About these data: all values are estimated by a machine-learned model of the named method and are neither calculated nor measured. Some random noise has been added.

When the Cr-Te pair (Cr_i–Te_O) in monoclinic gallium oxide is treated with estimated hybrid DFT (HSE06), the E_bind (neutral defects, positive if bound) is -0.5 eV.
For Al on Ga's site next to W on Ga's site in β-Ga2O3 (C2/m), the binding energy (positive if they attract) (between neutral defects) expected from estimated hybrid DFT (HSE06) is about 0.30 eV.
According to estimated hybrid DFT (HSE06), the binding energy of the complex (positive = bound) for neutral pair from neutral constituents for the S-Ru pair (S(O)–Ru(Sr)) in antiferrodistortive strontium titanate equals 1.1 eV.
For reference, the estimated hybrid DFT (HSE06) binding energy (positive if they attract) (between neutral defects) for a complex of tantalum at the tin position and an oxygen vacancy in rutile SnO$_2$ is about -0.6 eV.
If you need the binding energy of the complex for neutral defects (> 0 is attractive) for a vacancy of O next to Cd on Y's site in cubic Y2O3 (Ia-3), estimated hybrid DFT (HSE06) gives about 4.2 eV.
Question: For interstitial Ag next to interstitial Zr in ZnTe (F-43m), what is the binding energy of the complex (neutral pair from neutral constituents, isolated defects minus complex) in estimated hybrid DFT (HSE06)? Answer: 0.5 eV.
For a Pt interstitial defect adjacent to an In dopant on a Zr site in monoclinic ZrO2, the association energy for neutral pair from neutral constituents (energy released on pairing) expected from estimated hybrid DFT (HSE06) is about 4.2 eV.
We consider a complex of Ta in an interstitial position and Sc in an interstitial position in zincblende InP (No. 216), for which the estimated hybrid DFT (HSE06) pairing energy for neutral pair from neutral constituents (positive = bound) is about 0.79 eV.
Here the complex binding energy for neutral pair from neutral constituents (energy released on pairing) for P on Sn's site next to interstitial Ru in alpha-SnO (P4/nmm) is given by estimated hybrid DFT (HSE06) as 1.1 eV.
Result for the (C_O–Pd_Ti) defect complex in anatase TiO2, estimated hybrid DFT (HSE06) level, pairing energy (energy cost of separating the pair) for neutral pair from neutral constituents: about 1.6 eV.
Evaluating the pair binding energy (neutral defects, isolated defects minus complex) for N substituting for O complexed with Sn substituting for In in InGaZnO$_4$ (P2/m, no. 10, chemically ordered alloy) with estimated hybrid DFT (HSE06) gives 2.2 eV.
The estimated hybrid DFT (HSE06) functional places the binding energy (positive if they attract) (between neutral defects) for Ge on Ga's site next to interstitial Al in zinc-blende GaP (F-43m) at 0.2 eV.
In the case of one S atom in place of a host Mo atom immediately neighbouring an extra Au atom on the monolayer in single-layer MoTe2, the neutral complex binding energy from estimated hybrid DFT (HSE06) is 1.7 eV.
Entry for F on O's site next to Sb on Mg's site in MgO (Fm-3m): estimated hybrid DFT (HSE06) binding energy (positive if they attract) (between neutral defects) = about 0.6 eV.
In the estimated hybrid DFT (HSE06) description of a N vacancy defect paired with the Cr interstitial in h-boron nitride, the binding energy E$_b$ for neutral defects (> 0 is attractive) is 3.85 eV.
With estimated hybrid DFT (HSE06), the association energy for neutral pair from neutral constituents (positive means attraction) for a nearest-neighbor Se_N–Clᵢ pair in c-boron nitride is about 3.6 eV.
Note on a defect pair of an As substitutional on Zn and a Zn monovacancy in zinc(II) oxide: binding energy (positive if they attract) (between neutral defects) with estimated hybrid DFT (HSE06) is 3.64 eV.
